Surrogate-model predictions for real and hypothetical materials (not first-principles results):

According to ML-r2SCAN+U, CaCu2GaF8 (space group C2/m) has a spin polarization ratio at the Fermi level of -100 %.
According to ML-r2SCAN meta-GGA, SrLi2Al5Zn2 (space group Fmmm) has an imaginary part of the dielectric constant due to interband transitions at 2 eV of 31.
According to ML-r2SCAN meta-GGA, Sc4GaSi2Se (space group P-6m2) has a bulk-to-shear modulus ratio of 1.6.
According to ML-r2SCAN shifted to the HSE06 gap, BaCa2FeH8 (space group P-3m1) has an ideal solar cell efficiency η (thickness L = 0.5 μm, direct absorption) of 1 %.